Rough figures, taken from calculations and perturbed at random

formula	symmetry	case	functional	remark	result
MgO	Fm-3m	F in place of one O atom next to Ti substituting for Mg	approximate HSE06	-	(+3/+2) level measured from the valence band maximum 2.37 eV
anatase TiO2	-	Nb on Ti's site next to a vacancy of Ti	approximate HSE06	the host may rearrange around Nb_Ti–v_Ti(+1)	E(+1/-3) − E_VBM 1.88 eV
cubic Y2O3	Ia-3	fluorine substituting for oxygen paired with an oxygen vacancy	approximate HSE06	-	transition level above valence band (+2/+1) 3.99 eV
HfZrO4	Pc	1NN complex of Ta on the Hf sublattice with La on the Hf sublattice, an ordered alloy	approximate HSE06	-	0/-1 ionization level above the VBM 4.96 eV
β-Ga2O3	-	C at an O site next to C in place of one O atom	approximate HSE06	C_O–C_O(+4) may not be converged; the host may rearrange around C_O–C_O(+4)	+4/+2 level relative to the VBM 1.68 eV
bixbyite In2O3	-	substitutional C on the O site and Ti substituting for In side by side	approximate HSE06	C_O–Ti_In(+7) has rearranged away from the named sites; the host may rearrange around C_O–Ti_In(+7); C_O–Ti_In(+7) may not be converged; the host may rearrange around C_O–Ti_In(+5); C_O–Ti_In(+5) may not be converged	+7/+5 thermodynamic level (from VBM) 1.14 eV
germanium	-	nearest-neighbour configuration of In on the Ge sublattice and substitutional Ga on the Ge site	approximate HSE06	-	ε(0/-1) referenced to the valence band edge 0.07 eV
polar orthorhombic HfO2	-	complex of Si at a Hf site and a Hf vacancy	approximate HSE06	the host may rearrange around Si_Hf–v_Hf(0); the host may rearrange around Si_Hf–v_Hf(-2)	transition level for 0/-2 relative to the VBM 1.89 eV